crystal & space group & case & theory & remark & result \\
\hline
Nb(110)–BAs(110) interface & - & - & ML-r2SCAN+rVV10 with HSE06 band edges & - & n-type Schottky barrier 1.38 eV \\
F$_6$NNbO(103) slab & P4$_2$cm & - & ML-r2SCAN & - & surface energy σ 0.12 J m-2 \\
a-Al$_{0.37}$B$_{0.34}$Ge$_{0.23}$P$_{0.06}$O$_{1.675}$ & - & - & ML-r2SCAN & a learned potential made the glass & static dielectric constant ε$_0$ 5.74 \\
Ag2LiSiSe3O & Cm & - & ML-r2SCAN+rVV10 & - & Drude plasma frequency 1.99 eV \\
Sc4RhIn3 & P4/mmm & - & ML-HSE06 & - & predicted band gap E$_g$ 0.00 eV \\
dysprosium metaborate & C2/c & - & ML-PBEsol & - & modulus of elasticity in shear 60 GPa \\
LaY$_{0.25}$Sc$_{0.75}$O$_3$/LaScO$_3$ heterojunction (substrate: LaSc$_{0.5}$In$_{0.5}$O$_3$(001)) & - & - & an ML model of a dielectric-dependent hybrid + SOC & this method failed a lab check & valence band offset (first layer relative to the second layer) -0.01 eV \\
AlW2Ru & F-43m & (110) surface & ML-r2SCAN & - & work function φ 4.81 eV \\
amorphous Ge39Sb16Se45 & - & - & ML-r2SCAN+rVV10 & a learned potential made the glass & energy of formation -0.08 eV per atom \\
β-Al1.5In0.5O3/β-Al1.5Ga0.5O3 on β-Ga2O3(001) & - & - & an ML model of a dielectric-dependent hybrid + SOC & this method failed a lab check & valence band offset (first layer relative to the second layer) 0.03 eV \\
Ni(001) on ZnO(11−20) (wurtzite structure) & - & - & ML-r2SCAN+rVV10 & this method failed a lab check & interface separation energy 2.02 J m-2 \\
CuAlO$_2$ (copper aluminum oxide) & R-3m & substitutional arsenic on the oxygen site (AsO) & ML-HSE06 & further charges may be stable & E(0/+1) - E$_{VBM}$ 0.74 eV \\
stack of two CrOCl monolayers & - & - & ML-r2SCAN+rVV10 & this method failed a lab check & separation energy per unit area 0.238 J m-2 \\
In$_{0.375}$Ga$_{0.625}$As$_{0.0625}$Sb$_{0.9375}$/GaAs heterojunction (substrate: AlSb(110)) & - & - & ML-HSE06 + SOC & this method failed a lab check & valence band offset (first layer relative to the second layer) 0.31 eV \\
Li$_3$NaS$_2$(01-11) slab & P-3m1 & - & ML-r2SCAN & - & ionization potential 4.59 eV \\
Au$_3$SrTi$_2$(11-20) slab & P6/mmm & - & ML-r2SCAN & - & work function φ 3.70 eV \\
AgGa$_2$Pd$_6$ & P-3m1 & - & ML-r2SCAN & - & Drude plasma frequency 5.37 eV \\
Ga(010)–polar orthorhombic hafnia-type HfO$_2$(100) interface & - & - & ML-r2SCAN+rVV10 & this method failed a lab check & interface separation energy 0.88 J m-2 \\
Na$_5$O$_4$Tm & Pbca & - & ML-r2SCAN & - & hole eff. mass 15.8 m0 \\
Br$_6$MnSr$_2$ & P2$_1$/c & - & ML-r2SCAN+U+rVV10 & - & m$_e$* 4.5 m0 \\
Ti & P63/mmc & dilute Al solute & ML-r2SCAN & - & impurity solution energy relative to its pure element -1.01 eV \\
1L ZrNCl/RhTe$_2$ interface & - & - & ML-r2SCAN+rVV10 & - & unrelaxed work of separation W$_{sep}$ 0.22 J m-2 \\
AsHgSe$_3$Tl(111) slab & Cmce & - & ML-r2SCAN+rVV10 & - & surface energy σ 0.34 J m-2 \\
Zr2CrCo3NiSn3 & P3m1 & - & ML-PBEsol & - & formation energy -0.30 eV per atom \\
AlGaSb$_2$(001)/TaNi$_3$ interface & - & - & ML-r2SCAN & - & interfacial energy γ 0.78 J m-2 \\
Bi$_4$Ge$_8$K$_5$Sb$_6$Se$_{12}$ & I4/mmm & - & ML-r2SCAN & - & modulus of elasticity in shear 18.5 GPa \\
F$_{11}$Hf$_2$Sc & Ibam & - & ML-HSE06 & - & predicted band gap E$_g$ 8.45 eV \\
AsCuMgPt$_2$Sb & P2 & - & ML-r2SCAN & - & Drude plasma frequency 4.01 eV \\
a-Hf$_{0.82}$Y$_{0.18}$O$_{1.91}$ & - & - & ML-r2SCAN with HSE06's shift & a learned potential made the glass; this method failed a lab check & predicted Tauc bandgap E$_g$ 5.49 eV \\
AlNi$_4$W(110) slab & Cmce & - & ML-r2SCAN & - & work function φ 4.77 eV \\
P$_4$Ru$_4$U$_3$ & Immm & - & ML-r2SCAN & - & predicted band gap E$_g$ 0.00 eV \\
O$_5$SrZr$_2$ & Pna2$_1$ & - & ML-r2SCAN & - & m$_e$* 1.63 m0 \\